{"compound": "amorphous AsSeS (atomic ratio As:Se:S = 27:8:65)", "method": "an ML model of a learned potential", "density ρ [g/cc]": 2.82}